Estimates from a network trained on simulations for known or invented materials (not simulated directly):

Task: estimate the ML-r2SCAN meta-GGA result for the (210) surface of Ir3Ag (space group Pm-3n).
Answer: work function Φ 5.0 eV